Lu2Zr2O7 (Fd-3m) by ML-r2SCAN -> vm 3.97 km/s
Sr8Ga7CuPd5 (R-3m) by ML-r2SCAN -> vm 2.07 km/s
Tm10Hf5In6Pb3 (P-1) by ML-r2SCAN -> vm 2.16 km/s
In2(HAsO3)3 (P6_3/m) by ML-r2SCAN -> vm 1.91 km/s
V6AlAs (Pm-3) by ML-r2SCAN -> vm 3.69 km/s
Ti2NiTaCu2In2 (P-4m2) by ML-r2SCAN -> vm 2.75 km/s
SrAgIn4 (Cmcm) by ML-r2SCAN -> vm 1.97 km/s
C12H12BiI3As2 (P-1) by ML-r2SCAN+rVV10 -> vm 1.58 km/s
Zr4Se3 (R-3m) by ML-r2SCAN+rVV10 -> vm 2.94 km/s
MgPbO3 (Pnma) by ML-r2SCAN -> vm 3.34 km/s
Ag2CoSn3 (Cmmm) by ML-r2SCAN -> vm 2.11 km/s
CaPt6Al (P4/mmm) by ML-r2SCAN -> vm 2.32 km/s
BaMg4Zn (Pmma) by ML-r2SCAN -> vm 2.59 km/s
C16H12Cl2HgN4O2 (P-1) by ML-r2SCAN+rVV10 -> vm 1.75 km/s
La6AsRb5 (C2/m) by ML-r2SCAN+rVV10 -> vm 1.42 km/s
BiPTeSe2 (R3m) by ML-r2SCAN+rVV10 -> vm 2.03 km/s